Crystal; Symmetry; Case; Method; Remark; Result
gold tin selenide AuSn₅Se₄; #87; -; ML-r²SCAN; -; shear modulus of elasticity 22.3 GPa
barium titanium manganese oxide Ba₆TiMnO₁₀; #198; -; ML-HSE; -; estimated band-gap energy 3.54 eV
In₀.₆₈₇₅Al₀.₃₁₂₅As₀.₃₁₂₅Sb₀.₆₈₇₅/In₀.₁₈₇₅Al₀.₃₁₂₅Ga₀.₅Sb heterostructure, coherently strained to (001)-oriented GaSb; -; -; ML-HSE06 + spin-orbit coupling; this method failed a lab check; CBM of In₀.₁₈₇₅Al₀.₃₁₂₅Ga₀.₅Sb relative to In₀.₆₈₇₅Al₀.₃₁₂₅As₀.₃₁₂₅Sb₀.₆₈₇₅ 0.41 eV
YZn₃/β-Ga₂O₃(010) contact; -; -; ML-r2SCAN with HSE06 band edges; this method failed a lab check; n-type Schottky barrier 0.11 eV
film of tetragonal Ba₄As₂O(001) on rhombohedral RbErS₂(101̄1); -; -; ML-r2SCAN+rVV10 with HSE06 band edges; 4f levels left out; VBM of Ba₄As₂O relative to RbErS₂ 2.40 eV
barium gadolinium copper phosphide BaGdCu₂P₂; #164; (0001)-oriented surface; ML-RPBE; -; RPBE ΔE_ads(*S) -1.98 eV
ZrSi2; P6222; (11-20) surface; ML-r²SCAN; -; surface energy γ 1.66 J/m^2
Na2PbTh2Te6; C2/m; at 300 K; ML-r2SCAN+rVV10; -; lattice thermal conductivity κ_pure of isotopically pure material 0.93 W/m·K
monolayer zirconium diselenide in contact with rhodium(111); -; -; ML-r2SCAN+rVV10; -; work of separation without relaxation 1.57 J/m^2
NaF·2H2O; Pmc21; -; ML-HSE; -; high-frequency dielectric constant ε∞ 1.88
MgGe₂B₂O₈; #2; -; ML-r2SCAN+U; -; effective mass of electrons 0.49 m₀
NbVNi₄ intermetallic; #216; -; ML-r²SCAN; -; Drude plasma frequency 2.66 eV